Within ML-r2SCAN+rVV10 with HSE06 band edges, BeS(110) on a CaCl2(100) substrate is found to have a valence-band edge of BeS above that of CaCl2 of 1.81 eV.
Within ML-r2SCAN+rVV10 with HSE06 band edges, monoclinic Ga2O3(100) on a SnO2(110) substrate, lattice match 3 is found to have a valence-band edge of Ga2O3 above that of SnO2 of 0.52 eV.
Within ML-r2SCAN+rVV10 with HSE06 band edges, TaBO4(110) on a Na3AgO2(011) substrate, lattice match 2 is found to have a valence-band edge of TaBO4 above that of Na3AgO2 of -3.45 eV.
Within ML-r2SCAN+rVV10 with HSE06 band edges, CaPtF6(11-20) on a Sr2In2O5(100) substrate is found to have a valence-band edge of CaPtF6 above that of Sr2In2O5 of -2.97 eV.
Within ML-r2SCAN+rVV10 with HSE06 band edges, SrS(100) on a Te3SeO8(001) substrate is found to have a valence-band edge of SrS above that of Te3SeO8 of 1.65 eV.
AlF3(10-14) on a RbLuO2(0001) substrate was studied in ML-r2SCAN+rVV10 with HSE06 band edges, where its valence-band edge of AlF3 above that of RbLuO2 equals -7.25 eV.
R-3m MgAl2Se4(0001) on P63/mmc MoTe2(0001), fit 2 was studied in ML-r2SCAN+rVV10 with HSE06 band edges, where its valence-band edge of MgAl2Se4 above that of MoTe2 equals -0.29 eV.
Within ML-r2SCAN+rVV10 with HSE06 band edges, P-42m AgIn5Se8(001) on P-4m2 AlInAs2(100) [zincblende (110)] is found to have a valence-band edge of AgIn5Se8 above that of AlInAs2 of -0.40 eV.